Output of a DFT surrogate for known or invented materials (not first-principles results).

We ran ML-DFT-r2SCAN on WMoSe<sub>2</sub>O<sub>2</sub> (P1, No. 1) and found that its non-SOC r2SCAN band gap is 0.70 eV.

We ran ML-DFT-r2SCAN on the cesium potassium cobalt sulfide CsKCo<sub>10</sub>S<sub>16</sub> (Cm, No. 8) and found that its non-SOC r2SCAN band gap is 0.37 eV.

When TiNI (Pmmn, No. 59) is calculated with ML-DFT-r2SCAN, the non-SOC r2SCAN band gap is 0.19 eV.

We ran ML-DFT-r2SCAN on Sr<sub>9</sub>CaAs<sub>5</sub>I<sub>5</sub> (Cc, No. 9) and found that its non-SOC r2SCAN band gap is 1.91 eV.

When Rb<sub>2</sub>Na<sub>2</sub>SiO<sub>4</sub> (Cmc2<sub>1</sub>, No. 36) is calculated with ML-DFT-r2SCAN, the non-SOC r2SCAN band gap is 3.85 eV.

We ran ML-DFT-r2SCAN on Na2PdCl4 (P4/mmm) and found that its non-SOC r2SCAN band gap is 1.39 eV.

When the cesium rubidium platinum telluride Cs<sub>3</sub>RbPtTe (P2<sub>1</sub>/m, No. 11) is calculated with ML-DFT-r2SCAN, the non-SOC r2SCAN band gap is 1.77 eV.

We ran ML-DFT-r2SCAN on Ac(SH)<sub>2</sub>I (P2<sub>1</sub>/m, No. 11) and found that its non-SOC r2SCAN band gap is 3.38 eV.

We ran ML-DFT-r2SCAN on the magnesium selenide MgSe (P6<sub>3</sub>/mmc, No. 194) and found that its non-SOC r2SCAN band gap is 2.66 eV.

When the barium tin telluride Ba<sub>3</sub>SnTe<sub>4</sub> (Cmmm, No. 65) is calculated with ML-DFT-r2SCAN, the non-SOC r2SCAN band gap is 1.97 eV.

We ran ML-DFT-r2SCAN on C<sub>26</sub>H<sub>32</sub>N<sub>2</sub>GaO<sub>2</sub>S<sub>4</sub> (P-1, No. 2) and found that its non-SOC r2SCAN band gap is 1.70 eV.

We ran ML-DFT-r2SCAN on N18H8F2Se2 (P21/c) and found that its non-SOC r2SCAN band gap is 3.73 eV.

When the neodymium erbium chromium sulfide Nd<sub>3</sub>Er<sub>3</sub>Cr<sub>2</sub>S<sub>12</sub> (P2<sub>1</sub>, No. 4) is calculated with ML-DFT-r2SCAN (remark: 4f levels left out), the non-SOC r2SCAN band gap is 0.86 eV.

When the nickel vanadium oxide Ni<sub>13</sub>VO<sub>16</sub> (P4/mmm, No. 123) is calculated with ML-DFT-r2SCAN, the non-SOC r2SCAN band gap is 0.45 eV.

When WTc<sub>2</sub>Te<sub>4</sub>Se<sub>2</sub> (P-6m2, No. 187) is calculated with ML-DFT-r2SCAN, the non-SOC r2SCAN band gap is 0.30 eV.

We ran ML-DFT-r2SCAN on the copper gold iodide Cu<sub>3</sub>AuI<sub>4</sub> (P-43m, No. 215) and found that its non-SOC r2SCAN band gap is 1.02 eV.

We ran ML-DFT-r2SCAN on BaCuCaO3 (Imm2) and found that its non-SOC r2SCAN band gap is 1.04 eV.

We ran ML-DFT-r2SCAN on the potassium mercury telluride K<sub>2</sub>HgTe (Fm-3m, No. 225) and found that its non-SOC r2SCAN band gap is 2.13 eV.

When Cs<sub>2</sub>RbIn<sub>3</sub>Sn<sub>3</sub>Cl<sub>18</sub> (Cm, No. 8) is calculated with ML-DFT-r2SCAN, the non-SOC r2SCAN band gap is 2.69 eV.

We ran ML-DFT-r2SCAN on K<sub>2</sub>Al<sub>2</sub>Cd<sub>2</sub>TeS<sub>5</sub> (P3m1, No. 156) and found that its non-SOC r2SCAN band gap is 1.62 eV.

When Sr<sub>8</sub>Si<sub>5</sub>IBr<sub>2</sub>N<sub>11</sub> (P-1, No. 2) is calculated with ML-DFT-r2SCAN, the non-SOC r2SCAN band gap is 3.23 eV.

We ran ML-DFT-r2SCAN on Al<sub>2</sub>GeBr<sub>8</sub> (C2/m, No. 12) and found that its non-SOC r2SCAN band gap is 3.49 eV.

We ran ML-DFT-r2SCAN on C12H12Ag2O5Si (P-1) and found that its non-SOC r2SCAN band gap is 3.10 eV.

When C<sub>6</sub>H<sub>4</sub>BrNO<sub>2</sub>Sn (C2/c, No. 15) is calculated with ML-DFT-r2SCAN, the non-SOC r2SCAN band gap is 2.54 eV.

When the lead gold sulfide PbAuS (C2/m, No. 12) is calculated with ML-DFT-r2SCAN, the non-SOC r2SCAN band gap is 0.35 eV.

When RbK3F4 (Cmmm) is calculated with ML-DFT-r2SCAN, the non-SOC r2SCAN band gap is 6.75 eV.

When CaAg2ZrS4 (I-42m) is calculated with ML-DFT-r2SCAN, the non-SOC r2SCAN band gap is 2.05 eV.

We ran ML-DFT-r2SCAN on Rb3BaMg2F9 (P-3m1) and found that its non-SOC r2SCAN band gap is 7.64 eV.

We ran ML-DFT-r2SCAN on the rubidium calcium thorium sulfide Rb<sub>2</sub>CaThS<sub>4</sub> (P2/m, No. 10) and found that its non-SOC r2SCAN band gap is 2.74 eV.

When C<sub>6</sub>H<sub>8</sub>Br<sub>4</sub>N<sub>4</sub>Pd (P2<sub>1</sub>/c, No. 14) is calculated with ML-DFT-r2SCAN, the non-SOC r2SCAN band gap is 1.61 eV.

When K4SBrCl (Cmcm) is calculated with ML-DFT-r2SCAN, the non-SOC r2SCAN band gap is 2.36 eV.

When PtTl3Cl5 (No. 140) is calculated with ML-DFT-r2SCAN, the non-SOC r2SCAN band gap is 1.76 eV.